Values estimated by a neural network for real and hypothetical materials (not calculations).

KBaSnNbO6 (C2/c, #15) / ML-DFT-r2SCAN / direction-averaged phonon thermal conductivity of the isotopically pure crystal at 300 K from the Boltzmann transport equation with r2SCAN: 5.7 W m-1 K-1
BaPbAuBiO6 (P-1, #2) / ML-r2SCAN+rVV10 / direction-averaged phonon thermal conductivity of the isotopically pure crystal at 300 K from the Boltzmann transport equation with r2SCAN: 1.97 W m-1 K-1
Ag2CdSiTeSe3 (Cm, #8) / ML-DFT-r2SCAN / direction-averaged phonon thermal conductivity of the isotopically pure crystal at 300 K from the Boltzmann transport equation with r2SCAN: 0.52 W m-1 K-1
NaLa3GeTe3 (I4132, #214), 300 K / ML-DFT-r2SCAN / phonon thermal conductivity of the isotopically pure crystal: 3.11 W m-1 K-1
BaLa2(Se3O8)(SeO3)2 (C2/c, #15), 300 K / ML-DFT-r2SCAN / phonon thermal conductivity of the isotopically pure crystal: 0.98 W m-1 K-1
CsW3Br3Cl4 (P-31c, #163), 300 K / ML-r2SCAN+U+rVV10 / phonon thermal conductivity of the isotopically pure crystal: 0.34 W m-1 K-1
Ba3Lu3TaSi2O14 (P321, #150), 300 K / ML-DFT-r2SCAN / phonon thermal conductivity of the isotopically pure crystal: 2.09 W m-1 K-1
Cd2In6Ge2AsP9 (Cc, #9) / ML-r2SCAN+rVV10 / direction-averaged phonon thermal conductivity of the isotopically pure crystal at 300 K from the Boltzmann transport equation with r2SCAN: 17.1 W m-1 K-1
Cu6SiMoS8 (P63mc, #186), 300 K / ML-DFT-r2SCAN / phonon thermal conductivity of the isotopically pure crystal: 5.6 W m-1 K-1
La3FeO6 (Cmc21, #36), 300 K / ML-DFT-r2SCAN / phonon thermal conductivity of the isotopically pure crystal: 3.21 W m-1 K-1
InFeAg2Te2S2 (P-421m, #113), 300 K / ML-r2SCAN+rVV10 / phonon thermal conductivity of the isotopically pure crystal: 0.82 W m-1 K-1
BaSr3Te3IrO12 (P21212, #18) / ML-DFT-r2SCAN / direction-averaged phonon thermal conductivity of the isotopically pure crystal at 300 K from the Boltzmann transport equation with r2SCAN: 0.97 W m-1 K-1